Calculated results with some random noise added

Formula, Space group, Case, Theory, Remark, Result
rutile SnO2, P42/mnm, Nb substituting for Sn as a nearest neighbour of a single Sb atom replacing Sn, approximate HSE06, at or just beyond a band edge in HSE06, ε(+1/0) referenced to the valence band edge 2.95 eV
4H-SiC, -, interstitial N beside C on the Si site, approximate HSE06, C_Si–N_i(-1) can rearrange into a lower defect; C_Si–N_i can rearrange into a lower defect; N_i can rearrange into a lower defect, binding energy (attraction positive) for C_Si(0) + N_i(-1) → C_Si–N_i(-1) 1.49 eV